Eu4S3Sb9U2 (P2/m) was studied in ML-r2SCAN, where its lowest Drude plasma frequency equals 0.38 eV.